| compound | symmetry | case | method | E$_f$ (unrelaxed) [eV] |
|---|---|---|---|---|
| Zr3SiC2 | P63/mmc | neutral C vacancy, C-rich | ML-r²SCAN | 2.88 |